compound  functional  remark  energy of formation (E_form) [eV/atom]
amorphous Si46Al46Sr8 oxide  ML-r2SCAN  a learned potential made the glass  -3.05
non-crystalline Si0.44Al0.43Y0.13O1.72  ML-r2SCAN  a learned potential made the glass  -3.12
non-crystalline Si0.88Al0.06Y0.06O1.94  ML-r2SCAN  a learned potential made the glass  -2.97
non-crystalline Al0.63Y0.22Si0.15O1.575  ML-r2SCAN  a learned potential made the glass  -3.26
amorphous Si20As34Ga46  ML-r²SCAN+D3  a learned potential made the glass  -0.41
non-crystalline As22Ge4Se74  ML-r²SCAN+D3  a learned potential made the glass  0.00
non-crystalline Al0.44Ti0.43Si0.13O1.78  ML-r2SCAN  a learned potential made the glass  -3.02
non-crystalline Si0.55Al0.45OxNy (N/(N+O) = 0.23)  ML-r2SCAN  a learned potential made the glass  -2.50
non-crystalline Mg0.45Si0.38Al0.17O1.465  ML-r2SCAN  a learned potential made the glass  -2.96
amorphous As32Sb4Te57Se7  ML-r²SCAN+D3  a learned potential made the glass  0.10
amorphous Si78Mg12Sc7Ti3 oxynitride with 23% N  ML-r2SCAN  a learned potential made the glass  -2.48
amorphous Sr45As38Sc10Ti7 oxynitride with 30% N  ML-r2SCAN  a learned potential made the glass  -2.26
amorphous Ge26Ga9Te50Se15  ML-r²SCAN+D3  a learned potential made the glass  -0.08
amorphous Al63Si37 oxide  ML-r2SCAN  a learned potential made the glass  -3.03
non-crystalline As13Ge6S81  ML-r²SCAN+D3  a learned potential made the glass  -0.03
non-crystalline Ge16S39Sb26Se10Si9  ML-r²SCAN+D3  a learned potential made the glass  -0.24
amorphous Ti55Si37Sr8 oxide  ML-r2SCAN  a learned potential made the glass  -2.99
non-crystalline Si0.39Ta0.37La0.24O2.065  ML-r2SCAN  a learned potential made the glass  -3.14
amorphous Ge19S72Se9  ML-r²SCAN+D3  a learned potential made the glass  -0.11
non-crystalline Ga21Sb9Te70  ML-r²SCAN+D3  a learned potential made the glass  -0.12
non-crystalline Se66Si34  ML-r²SCAN+D3  a learned potential made the glass  -0.39
non-crystalline Si0.42Mg0.3Al0.21Ti0.07OxNy (N/(N+O) = 0.28)  ML-r2SCAN  a learned potential made the glass  -2.42
non-crystalline Si0.54Al0.38La0.08OxNy (N/(N+O) = 0.37)  ML-r2SCAN  a learned potential made the glass  -2.31
non-crystalline Ge7Sb6Se16Te71  ML-r²SCAN+D3  a learned potential made the glass  0.06